crystal & symmetry & case & functional & formation energy [eV] \\
\hline
CaFe4P2O24S4 & P1 & neutral O vacancy (VO), O-rich conditions & ML-r2SCAN+rVV10 & 2.24 \\